Predictions of a model fitted to DFT for materials that may not exist:

Q: What does ML-GGA-PBEsol give for orthorhombic Fe3 Pd1 Pt2 (Imm2)?
A: The resistivity at 300 K is 6.8 μΩ cm.

Task: estimate the ML-r2SCAN, quasi-harmonic to first order result for orthorhombic Al3 Sc4 (Fmmm).
Answer: mean linear thermal expansion at 300 K by r2SCAN 11.7 10⁻⁶/K

Q: What does ML-r2SCAN+rVV10 with HSE06 band edges give for ML α-In$_2$Se$_3$ (octahedral indium down) supported on niobium(110) (remark: this method failed a lab check)?
A: The electron barrier is 0.37 eV.

Q: What does ML-r2SCAN+rVV10 with HSE06 band edges give for titanium nitride (001) in contact with bixbyite-type scandium oxide (110)?
A: The electron barrier is 1.50 eV.

Q: What does ML-r2SCAN+rVV10 with HSE06 band edges give for monolayer PtTe2 on Cd(0001) (remark: this method failed a lab check)?
A: The electron barrier is 0.54 eV.

Q: What does ML-r2SCAN meta-GGA give for trigonal ordered Mg$_{0.5}$Hg$_{0.5}$S (0001) (P3m1)?
A: The surface energy is 0.35 J/m².

Q: What does ML-r2SCAN meta-GGA give for the cadmium–ruthenium anti-site defect pair in orthorhombic Cd1 O3 Ru1 (Cmcm) (charge: 0)?
A: The energy to exchange two nearby atoms is 2.89 eV.

Task: estimate the ML-r2SCAN meta-GGA result for tetragonal Eu1 Si2 (I4$_1$/amd).
Answer: plasma frequency 2.65 eV

Q: What does ML-r2SCAN meta-GGA give for orthorhombic Al6 Ba4 In5 O24 Ti5 (Pmm2)?
A: The shear modulus is 52 GPa.

Task: estimate the ML-r2SCAN meta-GGA result for rhombohedral Ac4 Be3 K6 O12 (R3c).
Answer: static permittivity 13.9

Q: What does ML-DD-RSH-CAM give for S on Bi's site in Bi2O2S (R-3m) (remark: further charges may be stable)?
A: The transition level above valence band (0/-1) is 0.91 eV.

Q: What does ML-r2SCAN meta-GGA give for tetragonal Cr2 Si4 Ti1 (110) (I4$_1$md)?
A: The work function is 4.44 eV.